compound & theory & conduction band offset ΔE_c (positive if lower in the substrate) [eV] \\
\hline
P63/m Ba4Ta2O9 (0001) with a Pnma CsPbBr3 (010) overlayer & ML-r²SCAN+rVV10 with HSE06 band edges & -1.99 \\
P4/nmm BaZrN2 (001) with a Fm-3m SrF2 (110) overlayer & ML-r²SCAN+rVV10 with HSE06 band edges & 1.48 \\
Pbcn MgNb2O6 (010) with a Cmc21 Si2N2O (010) overlayer & ML-r²SCAN+rVV10 with HSE06 band edges & 3.16 \\
I41/amd Mg2NF(101) on P2/c ScNbO4(010), fit 2 & ML-r²SCAN+rVV10 with HSE06 band edges & 1.10 \\
I-42d CuGaS2 (110) with an I-42d CdSnAs2 (110) overlayer & ML-r²SCAN+rVV10 with HSE06 band edges & -1.50 \\
P2/c InTaO4 (110) with a Pca21 HfO2 (110) overlayer & ML-r²SCAN+rVV10 with HSE06 band edges & 1.06 \\
Fd-3m Si (110) with a Cmcm Sr2Ta2O7 (010) overlayer, lattice match 3 & ML-r²SCAN+rVV10 with HSE06 band edges & -0.46 \\
C2/c SnNb2O6 (100) with a R-3m BaTiF6 (11-20) overlayer & ML-r²SCAN+rVV10 with HSE06 band edges & -0.73 \\
I4/mmm RbAgO(110) on P42/mnm MgF2(110) & ML-r²SCAN+rVV10 with HSE06 band edges & -1.38 \\
P63/mmc K3P (10-10) with a F-43m SiC (100) overlayer & ML-r²SCAN+rVV10 with HSE06 band edges & 0.54 \\
F-43m BAs (111)B with a Pm-3m BaZrO3 (110) overlayer & ML-r²SCAN+rVV10 with HSE06 band edges & -0.75 \\
F-43m SiC(110) on P-3m1 La2O3(0001) & ML-r²SCAN+rVV10 with HSE06 band edges & -1.30 \\